# Learned estimates of DFT results for real and hypothetical materials (not calculations)

ML-r2SCAN gives MgSi5C5 [P3m1] (evaluated at temperature T = 300 K) a κ_L (isotopically pure) of 90 W/m-K. ML-r2SCAN gives RaP4 [P2_1/c] (evaluated at temperature T = 300 K) a κ_L (isotopically pure) of 1.45 W/m-K. ML-r2SCAN predicts that AuInGeSe3 [Cmcm] (temperature: 300) has an isotopically pure average lattice thermal conductivity at 300 K (r2SCAN, BTE) of 0.88 W/m-K. ML-r2SCAN predicts that AgGaSiO4 [I-4] (evaluated at temperature T = 300 K) has a κ_L (isotopically pure) of 3.06 W/m-K. ML-r2SCAN predicts that Fr3WH7 [Cm] (evaluated at temperature T = 300 K) has a κ_L (isotopically pure) of 1.37 W/m-K. ML-r2SCAN gives K2Zn2ZrS5 [Cmcm] an isotopically pure average lattice thermal conductivity at 300 K (r2SCAN, BTE) of 1.38 W/m-K. ML-r2SCAN gives Fr2BaLi2Mg2SnO7 [P-1] (temperature: 300) an isotopically pure average lattice thermal conductivity at 300 K (r2SCAN, BTE) of 1.45 W/m-K. ML-r2SCAN gives TlYTe2 [R-3m] an isotopically pure average lattice thermal conductivity at 300 K (r2SCAN, BTE) of 1.21 W/m-K. ML-r²SCAN+U predicts that Zn3CoO4 [Pm-3m] (at 300 K) has a κ_L (isotopically pure) of 13.8 W/m-K. ML-r2SCAN gives TiSn(SiO4)2 [P2_1/m] (evaluated at temperature T = 300 K) a κ_L (isotopically pure) of 12.0 W/m-K. ML-r²SCAN+U predicts that Ni2NbScO6 [Pnma] (evaluated at temperature T = 300 K) has a κ_L (isotopically pure) of 6.1 W/m-K. ML-r²SCAN+U gives Fe2WO6 [Cmc2_1] (evaluated at temperature T = 300 K) a κ_L (isotopically pure) of 3.16 W/m-K. ML-r²SCAN+U predicts that Sr2La15Cu3O30 [Cmc2_1] (evaluated at temperature T = 300 K) has a κ_L (isotopically pure) of 1.90 W/m-K. ML-r²SCAN+rVV10 gives BaCdInGaI6 [C2/m] (at 300 K) a κ_L (isotopically pure) of 0.278 W/m-K. ML-r2SCAN predicts that HfV2O5 [Cmcm] (evaluated at temperature T = 300 K) has a κ_L (isotopically pure) of 10.1 W/m-K. ML-r2SCAN gives AgPaVS4 [Imma] (temperature: 300) an isotopically pure average lattice thermal conductivity at 300 K (r2SCAN, BTE) of 2.04 W/m-K.